{"compound": "TiN(001) on BaSO4(001) (baryte structure)", "method": "ML-r²SCAN+rVV10 with HSE06 band edges", "electron barrier [eV]": 2.44}
{"compound": "film of Ir(111) on rhombohedral perovskite-type LaAlO3(11−20)", "method": "ML-r²SCAN+rVV10 with HSE06 band edges", "electron barrier [eV]": 2.13}